rhombohedral RbTmO2(0001) deposited on tetragonal SrTiN2(001)
functional: ML-r²SCAN+rVV10 with HSE06 band edges
remark: 4f levels left out
valence offset (film less substrate): 0.60 eV